{"compound": "Zn3AsN", "space_group": "#62", "method": "ML-r2SCANh", "formation energy [eV/atom]": -0.14}
{"compound": "FeH3C4PO4", "space_group": "#1", "method": "ML-r2SCAN+rVV10", "formation energy [eV/atom]": -0.69}
{"compound": "Sc4Bi2AsP", "space_group": "P2/m", "method": "ML-r2SCAN+rVV10", "formation energy [eV/atom]": -1.22}
{"compound": "ZrMn9Zn2", "space_group": "#123", "method": "ML-r²SCAN", "formation energy [eV/atom]": -0.02}